Machine-learning estimates, not calculations

m-hafnium oxide, sulfur–yttrium defect pair (S_O–Y_Hf); surrogate HSE06 (remark: shallow levels aren't counted); (+1/+3) defect level above the top of the valence band: 1.7 eV
wurtzite gallium nitride, manganese–manganese defect pair (Mn_Ga–Mn_Ga); ML-predicted HSE06 (remark: shallow levels aren't counted); (-1/0) defect level above the top of the valence band: 1.69 eV